Estimates, from a fitted model

ML-estimated band gap [eV]:
K3NbS4 | 3.1
Sr10Cd3Cu6S3O28 | 2.2
Bi$_{0.79}$Lu$_{0.21}$VO$_{4}$ | 2.6
CaIr$_{4}$In$_{2}$Ge$_{4}$ | 0.26
Li2HC3N3O3 | 5.4
CaSr$_{0.97}$Ba$_{0.03}$Ag$_{2}$P$_{2}$ | 1.1
Fe3Sn2P3Se9S2 | 1.3
CaSi7P10 | 1.4
GeSe$_{0.99}$S$_{0.01}$ | 1.2
FeVH4O6 | 2.3
BaTiN2 | 1.6
PrH3 | 2.2
Ga2CoS4 | 1.9
Na2.2Li0.8Mg2P5O16 | 8.0
Ca$_{2}$Ba$_{2}$AlSbO | 0.61
Cr$_{4}$Cu$_{3}$EuO$_{12}$ | 0.45